Rough figures, taken from calculations and perturbed at random

Compound	Space group	System	Functional	Remark	Result
ferroelectric orthorhombic HfO2	-	(Zr_Hf–Sc_Hf) defect complex	approximate DFT-HSE06	-	transition level above valence band (0/-1) 0.93 eV
4H-SiC	P63mc	(N_i–C_Si) defect complex	approximate DFT-HSE06	C_Si–N_i(0) can rearrange into a lower defect; C_Si–N_i(-1) can rearrange into a lower defect; C_Si–N_i can rearrange into a lower defect	transition level above valence band (0/-1) 2.2 eV
alpha-Al2O3	R-3c	Ca on Al's site	approximate DFT-HSE06	-	transition level above valence band (+1/0) 0.61 eV
HfZrO4	Pc	Al on Zr's site next to C on O's site, an ordered alloy	approximate DFT-HSE06	-	binding energy (positive if they attract) (Al_Zr(-1) + C_O(+1) → Al_Zr–C_O(0)) 1.7 eV